Machine-learning estimates, not calculations

surrogate r2SCAN gives Fe on Zn moving with a neighbouring V_Zn, q = 0 in ZnO in P63mc (wurtzite) a kinetic barrier to long-range diffusion of 1.3 eV.
ML-predicted r2SCAN gives the As interstitial in charge state +3 in orthorhombic YF3 a migration energy of 1.63 eV.
surrogate HSE06 predicts that migration of interstitial Be in La2O3 in P-3m1 (hexagonal, charge 0) has a migration barrier of 1.1 eV.
ML-r2SCAN gives migration of interstitial Ge in BeO in P63mc (wurtzite, charge 0) a migration barrier of 1 eV.
estimated HSE06 gives La migration by the interstitial mechanism in BN in P63/mmc (hexagonal, charge +1) a kinetic barrier to long-range diffusion of 0.4 eV.
surrogate HSE06 predicts that the Ni interstitial with charge +1 in Al2O3 (corundum) has a long-range migration barrier of 2.11 eV.
surrogate r2SCAN predicts that Hf in interstitial configuration in charge state 0 in ZrO2 in P21/c (monoclinic) has a kinetic barrier to long-range diffusion of 2.57 eV.
estimated HSE06 gives O(i) in the -2 charge state in AlAs in F-43m (zinc-blende) a migration barrier of 2.1 eV.
ML-predicted HSE06 predicts that vacancy-mediated cadmium diffusion in In2O3 in Ia-3 (bixbyite, on In's site, paired with a vacancy of In, charge -4) has a migration barrier of 2.06 eV.
ML-estimated r2SCAN predicts that Te migration by the vacancy mechanism in SnO2 in P42/mnm (rutile, on O's site, paired with a vacancy of O, charge +2) has a diffusion barrier of 2.63 eV.
ML-predicted HSE06 predicts that vacancy-mediated Li_Y (V_Y partner) [-5] in YOF (rhombohedral) has a migration energy of 2.42 eV.
ML-estimated HSE06 predicts that Cr interstitial in charge state +2 in Si in Fd-3m (diamond-cubic) has an energy barrier for diffusion (excluding formation) of 0.9 eV.
estimated r2SCAN predicts that the +2 state of mobile interstitial Mo in LaAlO3 (rhombohedral) has a migration barrier of 1.64 eV.
estimated r2SCAN gives the +3 state of the Re interstitial in Hf0.5Zr0.5O2 in hafnia's polar orthorhombic form, with Hf and Zr in alternate (001) planes a migration barrier of 2.51 eV.
ML-estimated HSE06 predicts that C migration by the interstitial mechanism in HfO2 in Pca21 (polar orthorhombic, charge +2) has a kinetic barrier to long-range diffusion of 1.15 eV.
ML-predicted r2SCAN predicts that diffusing Mo interstitials in the +3 charge state in GeO2 (rutile) has a long-range migration barrier of 2.03 eV.
estimated r2SCAN predicts that Co in interstitial configuration in the 0 charge state in Sc2O3 in Ia-3 (bixbyite) has an energy barrier for diffusion (excluding formation) of 0.81 eV.
ML-r2SCAN gives B interstitial, q = +1 in MgO in Fm-3m (rock-salt) a hopping barrier for long-range diffusion of 2.22 eV.
ML-estimated HSE06 predicts that H on interstitial sites in charge state -1 in BAs (zinc-blende) has a migration barrier of 1.15 eV.
ML-estimated r²SCAN predicts that interstitial vanadium diffusion in anatase O2Ti (charge state +2) has a migration barrier of 1.19 eV.
estimated r2SCAN gives Co_int(0) in CaF2 in Fm-3m (fluorite-type) a migration energy of 0.97 eV.
surrogate HSE06 predicts that Be_int with charge 0 in zinc-blende InP has an energy barrier for diffusion (excluding formation) of 1.01 eV.
surrogate r2SCAN predicts that Te(Nb) diffusing via V(Nb) in Nb (bcc) has an activation energy for migration of 1.17 eV.
ML-predicted r2SCAN predicts that Si_int carrying total charge +4 in LiTaO3 (rhombohedral) has a migration energy of 2.62 eV.
estimated r2SCAN predicts that interstitially diffusing P, q = +5 in Y2O3 (bixbyite) has a long-range migration barrier of 2.7 eV.
ML-r2SCAN predicts that Ti interstitial carrying total charge +3 in hafnon, HfSiO4 has a diffusion barrier of 0.62 eV.
ML-estimated r2SCAN predicts that Y substituting N and migrating via a N vacancy in ZrN (rock-salt) has a migration barrier of 4.06 eV.
estimated r2SCAN gives the F interstitial carrying total charge +1 in orthorhombic Si2N2O a kinetic barrier to long-range diffusion of 1.35 eV.
ML-estimated r2SCAN gives Ti migration by the interstitial mechanism in Cu2O in Pn-3m (cuprite, charge +2) a rate-limiting migration barrier of 0.89 eV.
ML-predicted r2SCAN predicts that vacancy-mediated S_As (V_As partner) [0] in GaAs (zinc-blende) has a migration energy of 2.55 eV.
ML-predicted r2SCAN gives P atom at an interstitial site carrying total charge +5 in 4H-SiC an energy barrier for diffusion (excluding formation) of 2.71 eV.
ML-predicted r2SCAN gives the -1 state of N atom at an interstitial site in zinc-blende CdTe a migration barrier of 0.9 eV.